Pt (Fm-3m), (110) surface; ML-DFT-r2SCAN; work function: 5.46 eV
monoclinic CuCo15B16 (No. 6), (1 0 1) surface; ML-DFT-PBEsol; work function: 5.18 eV